Properties predicted by machine learning for real and hypothetical materials.

With ML-r2SCAN, we obtain for the sodium strontium tantalum oxide Na₃SrTaO₅ in P1̄ (300 K) a Γ_4ph as a percentage of Γ_total for heat-carrying phonons of 9.2. Calculations on the silver zinc fluoride AgZn₂F₈ in C2/m (300 K) with ML-r2SCAN yield a Γ_4ph as a percentage of Γ_total for heat-carrying phonons of 15.9. With ML-r2SCAN, we obtain for MgB₁₂Si₂ in C2/c (300 K) a Γ_4ph as a percentage of Γ_total for heat-carrying phonons of 3.63. With ML-r²SCAN+U, we obtain for the aluminum vanadium oxide AlVO₄ in C222₁ (300 K) a Γ_4ph as a percentage of Γ_total for heat-carrying phonons of 44.0. With ML-r²SCAN+rVV10, we obtain for KSbS₂ in C2/c (300 K) a Γ_4ph as a percentage of Γ_total for heat-carrying phonons of 11.9. Calculations on double perovskite Ca₂LaTaO₆ (300 K) with ML-r2SCAN yield a Γ_4ph as a percentage of Γ_total for heat-carrying phonons of 20.1. Calculations on the strontium iron ruthenium oxide Sr₈Fe₂Ru₂O₁₃ in C2/m (300 K) with ML-r²SCAN+U yield a Γ_4ph as a percentage of Γ_total for heat-carrying phonons of 6.1. With ML-r²SCAN+rVV10, we obtain for the lithium thorium telluride Li₂ThTe₃ in Fddd (300 K) a Γ_4ph as a percentage of Γ_total for heat-carrying phonons of 12.7. Calculations on Sr₄CN₄ in P1̄ (300 K) with ML-r2SCAN yield a Γ_4ph as a percentage of Γ_total for heat-carrying phonons of 25.7. Calculations on YAsSe3 in P21/m (at 300 K) with ML-r²SCAN+rVV10 yield a Γ_4ph as a percentage of Γ_total for heat-carrying phonons of 6.2. Calculations on Rb₄Zn₂As₂AuIO₈ in P1̄ (300 K) with ML-r²SCAN+U yield a Γ_4ph as a percentage of Γ_total for heat-carrying phonons of 21.4. With ML-r2SCAN, we obtain for the yttrium magnesium nitride Y₂Mg₃N₄ in P6₃/mmc (300 K) a Γ_4ph as a percentage of Γ_total for heat-carrying phonons of 5.40. Calculations on the calcium gold sulfide CaAu₂S₂ in I4₁/amd (300 K) with ML-r²SCAN+rVV10 yield a Γ_4ph as a percentage of Γ_total for heat-carrying phonons of 22.0. Calculations on Mn5In6Sn2F20 in Cc (at 300 K) with ML-r2SCAN yield a Γ_4ph as a percentage of Γ_total for heat-carrying phonons of 17.3. With ML-r2SCAN, we obtain for NdSeF in Pnma (300 K) a Γ_4ph as a percentage of Γ_total for heat-carrying phonons of 9.6. Calculations on the strontium calcium lutetium oxide SrCaLu₄O₈ in R3m (300 K) with ML-r2SCAN yield a Γ_4ph as a percentage of Γ_total for heat-carrying phonons of 3.49.